Estimates, from a fitted model

For each compound: ML-estimated bandgap [eV]; ML-estimated mean atomic volume [Å³]; ML-estimated highest phonon frequency [cm⁻¹]
Nd0.2Ho0.8AgP4O12: 5.42, 13.3, 1278
CuGa3K2Se2: 1.48, 25, 267
H6AsN3C2O4S: 4.22, 10.7, 3323
Zn0.951Cu0.0042Ag0.0099S (F-43m): 3.55, 19.8, 304
Ba1.95Ca0.05NiSO6: 3.98, 13.9, 1055
Te2As2O9: 3.93, 13.9, 896
GeP2 (Pbam): 1.53, 21, 443
K4TiZnO5: 4.00, 17.2, 738
SrCaPb(SO4)2: 4.56, 13.6, 1075
KEuSbS4: 1.37, 27, 357
CsNa2Sb0.5As0.5: 0.76, 31, 165
Te0.95Se0.05: 0.36, 33, 158
Sr3Mo2(SiO4)3: 2.95, 12.6, 941
Bi1.25B0.75Te3: 0.37, 30, 556
TaPd2.94Au0.06Te4: 1.00, 25, 228
Pr(InTe2)3: 0.63, 33, 181
Ba0.16Zn0.84O: 3.32, 13.4, 621
Sr3O4: 3.81, 16.3, 561
Na3Co6H12O4Br: 2.41, 10.1, 2204
Hg0.85Zn0.15Te: 0.14, 33, 173
K2Nd0.6Eu1.4Ti3O10: 2.80, 12.8, 789
NaLa2WO6: 2.03, 13.5, 751
B0.12Ga0.342Sn0.038In0.5P: 1.68, 22, 590
BaCuO8S2 (R-3): 3.10, 12.9, 1279